Surrogate-model predictions

[ML-predicted r2SCAN+rVV10] chalcopyrite CaGeN₂(110) with a fluorite-type NiSi₂(110) overlayer (remark: this method failed a lab check: work of separation): interface separation energy = 1.62 J/m²
[ML-predicted r2SCAN+rVV10] I4/mmm HfH2(101) on P63/mmc TaS2(0001): interface separation energy = 2.42 J/m²
[ML-predicted r2SCAN+rVV10] Li(110) on LaInO3(100) (orthorhombic perovskite structure) (remark: this method failed a lab check: a work of adhesion's change between two substrates): work of interfacial separation per unit area = 1.97 J/m²
[ML-predicted r2SCAN+rVV10] tetragonal BiOF(001) with a perovskite Ti₃AlN(100) overlayer (remark: this method failed a lab check: work of separation): interface separation energy = 1.15 J/m²
[ML-predicted r2SCAN+rVV10] tetragonal YSi₂(103) with an orthorhombic Pd₃Te₂(010) overlayer: interface separation energy = 2.23 J/m²
[ML-predicted r2SCAN+rVV10] Ni(001) on KTaO3(110) (cubic perovskite structure) (remark: this method failed a lab check: a work of adhesion's change between two substrates): work of interfacial separation per unit area = 1.31 J/m²
[ML-predicted r2SCAN+rVV10] C40 NbGe₂(101̄0) with a fcc Au(111) overlayer: interface separation energy = 2.39 J/m²
[ML-predicted r2SCAN+rVV10] rhombohedral CuInO₂(011̄2) with a cubic K₂PtCl₆(111) overlayer: interface separation energy = 0.71 J/m²
[ML-predicted r2SCAN+rVV10] Ca(001)/B-ended HfB₂(0001) interface (remark: this method has passed no lab check, and failed one on pairs that react): work of interfacial separation per unit area = 3.6 J/m²
[ML-predicted r2SCAN+rVV10] delafossite CuCrO₂(11̄02) with a rock-salt MgO(100) overlayer: interface separation energy = 1.71 J/m²
[ML-predicted r2SCAN+rVV10] antifluorite Ir₂P(110) with a fluorite-type PtIn₂(110) overlayer: interface separation energy = 2.63 J/m²
[ML-predicted r2SCAN+rVV10] tetragonal MoO₂(100) with a rhombohedral Ni₃Se₂(101̄1) overlayer: interface separation energy = 0.46 J/m²